| crystal | space group | case | functional | frequency below which heat is carried (90%) [cm-1] |
|---|---|---|---|---|
| BaMg<sub>2</sub>Sb<sub>2</sub> | Pnma, orthorhombic | absolute temperature 300 K | ML-r2SCAN+rVV10 | 101 |